ML-r²SCAN+rVV10 with HSE06 band edges predicts that Cd(0001) (P6₃/mmc) on a CdBr₂(0001) (P6₃mc) [4H polytype] substrate (remark: this method failed a lab check) has an EF − Ev at the interface of 3.85 eV. ML-r²SCAN+rVV10 with HSE06 band edges predicts that TiIr₃(100) (Pm3̄m) on a GaTe(201̄) (C2/m) substrate (remark: this method failed a lab check) has an EF − Ev at the interface of 0.61 eV. ML-r²SCAN+rVV10 with HSE06 band edges predicts that Pm-3m TaIr3(100) on Pnma PbCl2(001) (remark: this method failed a lab check) has an EF − Ev at the interface of 3.27 eV. ML-r²SCAN+rVV10 with HSE06 band edges gives LaCu₂(0001) (P6/mmm) on an Al₂O₃(0001) (R3̄c) substrate (remark: this method failed a lab check) an EF − Ev at the interface of 4.60 eV. ML-r²SCAN+rVV10 with HSE06 band edges gives YGe₃(010) (Cmcm) on a KNdS₂(101̄4) (R3̄m) substrate (remark: this method failed a lab check; 4f levels left out) an EF − Ev at the interface of 2.71 eV. ML-r²SCAN+rVV10 with HSE06 band edges predicts that Zn(0001) (P6₃/mmc) on a Na₂CN₂(101) (I4/mmm) substrate (remark: this method failed a lab check) has an EF − Ev at the interface of 2.20 eV. ML-r²SCAN+rVV10 with HSE06 band edges predicts that Au(111) (Fm3̄m) on a BaSiF₆(112̄0) (R3̄m) substrate (remark: this method failed a lab check) has an EF − Ev at the interface of 5.45 eV. ML-r²SCAN+rVV10 with HSE06 band edges gives Fd-3m LaMg2(100) on P-1 In4Sn3O12(001) (remark: this method failed a lab check) an EF − Ev at the interface of 3.59 eV. ML-r²SCAN+rVV10 with HSE06 band edges predicts that Zr(0001) (P6₃/mmc) on an As₂Se₃(010) (P2₁/c) substrate (remark: this method failed a lab check) has an EF − Ev at the interface of 0.76 eV. ML-r²SCAN+rVV10 with HSE06 band edges predicts that Fm-3m Au(111) on P212121 Ag2SiO3(011) (remark: this method failed a lab check) has an EF − Ev at the interface of 1.03 eV. ML-r²SCAN+rVV10 with HSE06 band edges gives PrHg(111) (Pm3̄m) on an AlF₃(0001) (R3̄c) substrate (remark: this method failed a lab check; 4f levels left out) an EF − Ev at the interface of 8.01 eV. ML-r²SCAN+rVV10 with HSE06 band edges gives ErMg(100) (Pm3̄m) on a TiO₂(101) (P4₂/mnm) substrate (remark: this method failed a lab check; 4f levels left out) an EF − Ev at the interface of 2.97 eV. ML-r²SCAN+rVV10 with HSE06 band edges gives Zr(0001) (P6₃/mmc) on a BiOF(001) (P4/nmm) substrate (remark: this method failed a lab check) an EF − Ev at the interface of 3.42 eV. ML-r²SCAN+rVV10 with HSE06 band edges gives NiAl(111) (Pm3̄m) on a Ga₂AsP(100) (P4̄m2) [zincblende (110)] substrate (remark: this method failed a lab check) an EF − Ev at the interface of 0.75 eV. ML-r²SCAN+rVV10 with HSE06 band edges gives WB₂(0001) (P6₃/mmc) on a GaAs(111)A (F4̄3m) substrate, coincidence cell 2 (remark: this method failed a lab check) an EF − Ev at the interface of 0.53 eV. ML-r²SCAN+rVV10 with HSE06 band edges predicts that ZrSiSe(001) (P4/nmm) on a Mg₂GeO₄(110) (Fd3̄m) substrate (remark: this method failed a lab check) has an EF − Ev at the interface of 3.95 eV. ML-r²SCAN+rVV10 with HSE06 band edges predicts that In(110) (I4/mmm) on a GeF₂(011) (P2₁2₁2₁) substrate (remark: this method failed a lab check) has an EF − Ev at the interface of 3.15 eV. ML-r²SCAN+rVV10 with HSE06 band edges predicts that Mo(111) (Im3̄m) on a Cr₂O₃(0001) (R3̄c) substrate (remark: this method failed a lab check) has an EF − Ev at the interface of 3.07 eV. ML-r²SCAN+rVV10 with HSE06 band edges gives VNi₃(001) (I4/mmm) on a KMgF₃(100) (Pm3̄m) substrate (remark: this method failed a lab check) an EF − Ev at the interface of 6.75 eV. ML-r²SCAN+rVV10 with HSE06 band edges predicts that Co₂FeAl(111) (Fm3̄m) on a HgCdO₂(100) (C2/m) substrate (remark: this method failed a lab check) has an EF − Ev at the interface of 1.75 eV. ML-r²SCAN+rVV10 with HSE06 band edges predicts that YAg(111) (Pm3̄m) on a Nd₂O₂Te(103) (I4/mmm) substrate (remark: this method failed a lab check; 4f levels left out) has an EF − Ev at the interface of 1.75 eV. ML-r²SCAN+rVV10 with HSE06 band edges predicts that Yb(100) (Fm3̄m) on an AlN(101̄0) (P6₃mc) substrate, coincidence cell 2 (remark: this method failed a lab check) has an EF − Ev at the interface of 3.28 eV. ML-r²SCAN+rVV10 with HSE06 band edges gives P-3m1 NiTe2(0001) on Pnma SrCaSi(001) (remark: this method failed a lab check) an EF − Ev at the interface of 0.20 eV. ML-r²SCAN+rVV10 with HSE06 band edges predicts that LaCu₂(0001) (P6/mmm) on a ZrGeO₄(001) (I4₁/a) substrate (remark: this method failed a lab check) has an EF − Ev at the interface of 4.91 eV. ML-r²SCAN+rVV10 with HSE06 band edges gives Ni₃Sn₄(100) (C2/m) on a Bi₂Te₂S(0001) (R3̄m) substrate (remark: this method failed a lab check) an EF − Ev at the interface of 0.85 eV. ML-r²SCAN+rVV10 with HSE06 band edges predicts that Ru(101̄0) (P6₃/mmc) on a BAs(111)B (F4̄3m) substrate (remark: this method failed a lab check) has an EF − Ev at the interface of 0.44 eV. ML-r²SCAN+rVV10 with HSE06 band edges gives Ti₃Al(101̄0) (P6₃/mmc) on an YF₃(010) (Pnma) substrate (remark: this method failed a lab check) an EF − Ev at the interface of 7.55 eV. ML-r²SCAN+rVV10 with HSE06 band edges predicts that P63/mmc ScTe(10-10) on Fm-3m MgO(100) (remark: this method failed a lab check) has an EF − Ev at the interface of 2.96 eV. ML-r²SCAN+rVV10 with HSE06 band edges gives P-3m1 Ta2C(10-10) on R-3m KSmS2(10-14) (remark: this method failed a lab check; 4f levels left out) an EF − Ev at the interface of 2.67 eV. ML-r²SCAN+rVV10 with HSE06 band edges gives CoSi₂(111) (Fm3̄m) on a Bi₂Se₃(0001) (R3̄m) substrate (remark: this method failed a lab check) an EF − Ev at the interface of 0.95 eV. ML-r²SCAN+rVV10 with HSE06 band edges predicts that P-3m1 NiTe2(0001) on P-421m BaSe3(001) (remark: this method failed a lab check) has an EF − Ev at the interface of 1.48 eV. ML-r²SCAN+rVV10 with HSE06 band edges predicts that NiTe₂(0001) (P3̄m1) on a GdGaO₃(110) (Pnma) substrate (remark: this method failed a lab check; 4f levels left out) has an EF − Ev at the interface of 3.17 eV.